Machine-learning estimates, not calculations

monoclinic hafnium(IV) oxide in P2₁/c, monoclinic, Hf-site B neighboring Hf-site Mo | estimated HSE06 (remark: shallow levels aren't counted) | (3+/2+) CTL above the VBM: 0.23 eV
3C-carborundum, Si-site Be neighboring C-site Ti | ML-estimated HSE06 | E_b (Be_Si⁻ + Ti_C²⁺ → (Be_Si–Ti_C)⁺, energy cost of separating the pair): 2.96 eV